{"compound": "Mg₂MnCrRh₃O₉", "space_group": "Imm2", "system": "at 300 K", "method": "ML-r2SCAN+U", "median phonon lifetime (heat-carrying modes) [ps]": 40.9}
{"compound": "Sr2Sn7O16", "space_group": "R-3", "system": "at 300 K", "method": "ML-r2SCAN", "median phonon lifetime (heat-carrying modes) [ps]": 13.3}
{"compound": "RaCa₄(PO₄)₃F", "space_group": "P6₃", "system": "at 300 K", "method": "ML-r2SCAN", "median phonon lifetime (heat-carrying modes) [ps]": 4.4}
{"compound": "LuZr2F11", "space_group": "Ibam", "system": "at 300 K", "method": "ML-r2SCAN", "median phonon lifetime (heat-carrying modes) [ps]": 1.48}
{"compound": "LuBi2AlS6", "space_group": "R3", "system": "at 300 K", "method": "ML-r2SCAN", "median phonon lifetime (heat-carrying modes) [ps]": 15.0}
{"compound": "Cu2ZrTeSeO", "space_group": "C2/m", "system": "at 300 K", "method": "ML-r2SCAN", "median phonon lifetime (heat-carrying modes) [ps]": 14.9}
{"compound": "BaGaTaO₅", "space_group": "C2/c", "system": "at 300 K", "method": "ML-r2SCAN", "median phonon lifetime (heat-carrying modes) [ps]": 10.8}
{"compound": "Ba5Sr5SeS8O", "space_group": "Immm", "system": "at 300 K", "method": "ML-r2SCAN+rVV10", "median phonon lifetime (heat-carrying modes) [ps]": 17.3}
{"compound": "scandium tungstate (Sc₂W₃O₁₂)", "space_group": "C2/c", "system": "at 300 K", "method": "ML-r2SCAN", "median phonon lifetime (heat-carrying modes) [ps]": 7.7}
{"compound": "MgSnSe₂", "space_group": "P3m1", "system": "at 300 K", "method": "ML-r2SCAN", "median phonon lifetime (heat-carrying modes) [ps]": 11.6}
{"compound": "Tl₃Al₅As₈", "space_group": "P-4", "system": "at 300 K", "method": "ML-r2SCAN+rVV10", "median phonon lifetime (heat-carrying modes) [ps]": 64}
{"compound": "Ag₂Cu₃O₄", "space_group": "C2/m", "system": "at 300 K", "method": "ML-r2SCAN+U", "median phonon lifetime (heat-carrying modes) [ps]": 3.79}
{"compound": "SrLaGa₃O₇", "space_group": "P-3", "system": "at 300 K", "method": "ML-r2SCAN", "median phonon lifetime (heat-carrying modes) [ps]": 2.01}
{"compound": "Bi₂MoO₄(TeO₃)₂", "space_group": "C2/c", "system": "at 300 K", "method": "ML-r2SCAN+rVV10", "median phonon lifetime (heat-carrying modes) [ps]": 8.3}
{"compound": "ordered K₂HgTe₀.₅Se₀.₅S", "space_group": "P2₁/c", "system": "at 300 K", "method": "ML-r2SCAN+rVV10", "median phonon lifetime (heat-carrying modes) [ps]": 6.2}
{"compound": "EuCrSeO₆", "space_group": "P-31c", "system": "at 300 K", "method": "ML-r2SCAN", "median phonon lifetime (heat-carrying modes) [ps]": 10.4}
{"compound": "BeMnS₂", "space_group": "P-4m2", "system": "at 300 K", "method": "ML-r2SCAN", "median phonon lifetime (heat-carrying modes) [ps]": 39.6}
{"compound": "Rb₄AsH₁₄Ir₃S", "space_group": "P2₁/m", "system": "at 300 K", "method": "ML-r2SCAN", "median phonon lifetime (heat-carrying modes) [ps]": 7.1}
{"compound": "Rb₄YNp₃O₁₂", "space_group": "I4/mmm", "system": "at 300 K", "method": "ML-r2SCAN+U+rVV10", "median phonon lifetime (heat-carrying modes) [ps]": 7.4}
{"compound": "Pt2CdGeSeS3", "space_group": "Cm", "system": "at 300 K", "method": "ML-r2SCAN", "median phonon lifetime (heat-carrying modes) [ps]": 35.3}
{"compound": "SrMgSiO₄", "space_group": "Pnma", "system": "at 300 K", "method": "ML-r2SCAN", "median phonon lifetime (heat-carrying modes) [ps]": 6.0}
{"compound": "ordered SrTe₀.₅S₀.₅", "space_group": "P1", "system": "at 300 K", "method": "ML-r2SCAN+rVV10", "median phonon lifetime (heat-carrying modes) [ps]": 12.4}
{"compound": "copper titanate (CuTiO₃)", "space_group": "P2₁/c", "system": "at 300 K", "method": "ML-r2SCAN", "median phonon lifetime (heat-carrying modes) [ps]": 7.5}
{"compound": "ordered Cs₀.₇₅K₀.₂₅Dy₂Cl₇", "space_group": "Cc", "system": "at 300 K", "method": "ML-r2SCAN+rVV10", "median phonon lifetime (heat-carrying modes) [ps]": 6.2}